At the ML-HSE06 + spin-orbit coupling level, the Cd0.125Zn0.875Se/ZnSe interface on a (001) Zn0.75Cd0.25Se substrate (remark: this method failed a lab check) shows an electron barrier from Zn0.875Cd0.125Se into ZnSe of 0.12 eV. At the ML-r²SCAN+rVV10 with HSE06 band edges level, orthorhombic SrCaGe(001) covered by orthorhombic LaFeO3(001) shows a hole barrier from LaFeO3 into SrCaGe of -2.70 eV. At the ML-r²SCAN+rVV10 level, Pb(111)/Li2SiO3(100) (remark: this method failed a lab check) shows an interfacial cleavage energy of 0.30 J/m². At the ML-r²SCAN+U level, Nb1 Ni2 O7 V1 [No. 13] shows an average electron effective mass of 6.2 m0. According to ML-r²SCAN+rVV10, monolayer MoSi2N4 on V(100) has a work per unit area to rigidly separate the interface of 1.22 J/m². According to ML-r²SCAN+rVV10, La1 Se2 Si1 Sn1 [No. 129] has an estimated band-gap energy of 0.00 eV. According to ML-r2SCAN, the O2 Sc2 Se1(011) surface [No. 71] (from the bulk band edges) has an ionization energy of 5.63 eV. According to ML-r2SCAN, the (0001) surface of Ti2CS2 [P-3m1] has a workfunction of 6.12 eV. According to ML-r2SCAN, the Ba5 Co6(0001) surface [No. 187] has a γ_surf of 0.24 J/m². According to ML-r2SCAN, Ru1 Si2 Y1 [No. 174] has an enthalpy of formation of -0.84 eV atom⁻¹. According to an ML model of a dielectric-dependent hybrid + spin-orbit coupling, the KSb0.25Ta0.75O3/Na0.5K0.5TaO3 interface on a (001) LaAl0.75Sc0.25O3 substrate (remark: this method failed a lab check) has a hole barrier from KTa0.75Sb0.25O3 into K0.5Na0.5TaO3 of -0.25 eV. At the ML-r2SCAN level, Li1 Lu1 Mg6 S4 Se4 [No. 164] (temperature: 300) shows an average lattice thermal conductivity κL at 300 K without isotope scattering (Boltzmann transport equation, r2SCAN) of 4.1 W m⁻¹ K⁻¹.